Q: What does ML-r2SCAN+rVV10 give for Mg2CsPBr3O3 in C2/c?
A: The specific isochoric heat capacity cv at T = 298 K is 0.42 kJ/(kg K).

Task: estimate the ML-r2SCAN result for Ca2Sr2OTe2F2 in I4/mmm.
Answer: hole DOS effective mass 2.4 m₀

Q: What does ML-r2SCAN give for Ga3Y5La5Ca3 in C2/m?
A: The ρλ product along the least favorable axis is 70 ×10⁻¹⁶ Ω m².

Q: What does ML-r2SCAN give for AuFeY in P-62m?
A: The E_coh per atom is 4.5 eV atom⁻¹.